Machine-learning estimates, not calculations

At the ML-hybrid DFT (HSE06) level, a complex of a silver substitutional on aluminum and a zinc substitutional on aluminum (AgAl–ZnAl) in 2H-aluminium nitride (remark: shallow levels aren't counted) shows a trap depth E$_c$ − E$_t$ (−1/−2) of 3.91 eV.

According to estimated hybrid DFT (HSE06), a complex of a rhenium substitutional on hafnium and a titanium substitutional on hafnium (ReHf–TiHf) in hafnium zirconate (Pc) (an ordered alloy) (remark: shallow levels aren't counted) has a trap depth E$_c$ − E$_t$ (+1/0) of 2.01 eV.